Estimates, from a fitted model

# ML-estimated Young's modulus [GPa]; ML-estimated Debye temperature [K]; ML-estimated volume per atom [Å³]
Ta0.9Nb0.1C0.98 (Fm-3m) is 512 608 10.99
CeCr4Ga8 is 147 342 16.04
Ga0.5Nb2Ge0.5C is 274 484 14.13
Ta0.27Fe0.73 (R-3m) is 259 388 12.81
Hf0.8Nb0.2Si0.967 is 267 415 16.61
Ti0.61Hf0.39N is 434 611 10.48
ZrPb2 is 93 195 24.4
ZrTiTaHfNdC5 is 344 523 12.99
Yb3NbO7 (Fm-3m) is 199 415 12.62
B4FeGe4N4O9 is 128 525 12.52
Mn6Fe16Si7 (Fm-3m) is 300 543 11.07
Zn2.99Y0.01As2 is 74 266 20.4
V2Ce is 50 184 19.51
Nd3O4 is 126 348 15.72
ScLiSi is 131 564 17.15